A fitted model's guesses for materials that may not exist (not first-principles results)

formula & space group & functional & cohesion energy [eV per atom] \\
\hline
BaRhIrCu intermetallic & #160 & ML-r2SCAN meta-GGA & 4.80 \\